Machine-learning estimates, not calculations

- C2/c Pd5B2(100) on Fddd TiSi2(001): surrogate r2SCAN+rVV10 separation work 3.4 J/m^2